Estimates, from a fitted model

Al₀.₈Co₆.₃₂W₀.₄₄Fe₀.₄₄'s room-temperature ML-estimated elastic constant C12 is 171 GPa.